Surrogate-model predictions

1. bixbyite In2O3, nearest-neighbor pair of a vacancy on the O site and substitutional Te on the O sublattice: ML-HSE06 pair binding energy (Te_O(+6) + v_O(+2) → Te_O–v_O(+8)) -2.34 eV
2. β-Ga2O3, Li at an interstitial site with Na on the Ga sublattice as its nearest neighbour: ML-HSE06 binding energy (positive if they attract) (Fermi level at the host's own trapped hole's level) 0.27 eV
3. cubic Y2O3 (Ia-3), V_O defect adjacent to interstitial Fe: estimated HSE06 binding energy in the neutral charge state 0.65 eV
4. θ-Al2O3 (C2/m), Zr_Al-H_i complex: ML-predicted HSE06 binding energy evaluated at the conduction band's bottom 0.26 eV
5. monoclinic ZrO2, Mg_Zr substitutional defect and Cl at an interstitial site on neighbouring sites: surrogate HSE06 fixed-charge binding energy (q = +1) 1.28 eV
6. zinc-blende ZnSe, Zn vacancy paired with the Ti_Zn substitutional defect at nearest-neighbour distance: ML-estimated HSE06 binding energy of the complex formed via Ti_Zn(+2) + v_Zn(-1) → Ti_Zn–v_Zn(+1) 1.01 eV
7. fluorite CaF2, As substituting for Ca and one C atom in an interstitial position side by side: surrogate HSE06 binding energy of the neutral pair 3.03 eV
8. 2H-MoS2, Zr_Mo substitution next to interstitial hydrogen: ML-predicted HSE06 pair binding energy for a Fermi level at the conduction band's bottom 0.34 eV
9. 2H-WSe2, complex of a single Nb atom replacing W and the B_W substitutional defect at nearest-neighbour separation: ML-estimated HSE06 pair binding energy for a Fermi level at mid-gap -0.36 eV
10. diamond cubic Si (Fd-3m), vanadium (V, which isn't a vacancy) on Si's site next to interstitial O: estimated hybrid DFT (HSE06) binding energy (positive if they attract) (Fermi level at mid-gap) 0.57 eV
11. hexagonal GaN, Li_Ga substitution next to interstitial Na: estimated HSE06 binding energy (positive if they attract) (between neutral defects) 3.73 eV
12. diamond-cubic Ge (Fd-3m), single F atom replacing Ge and P substituting for Ge side by side: ML-estimated HSE06 binding energy with pair and constituents neutral 1.47 eV
13. ferroelectric orthorhombic HfO2, nearest-neighbor pair of substitutional Ta on the Hf sublattice and K replacing a Hf atom: surrogate HSE06 energy lowering upon pairing, K_Hf(-3) + Ta_Hf(-2) → K_Hf–Ta_Hf(-5) -0.42 eV
14. zinc-blende ZnS, Sc_Zn substitution beside Cl on the S site: ML-HSE06 binding energy, neutral complex from neutral partners 1.14 eV
15. C (Fd-3m), Ge on C's site next to interstitial Cl: ML-predicted HSE06 charge-conserving binding energy for Ge_C(0) + Cl_i(+1) → Ge_C–Cl_i(+1) 0.12 eV
16. rhombohedral LaAlO3 (R-3c), complex of a Na atom occupying a La site and Si substituting for La: ML-estimated HSE06 binding energy (positive if they attract) (Fermi level at the valence band's top) 0.5 eV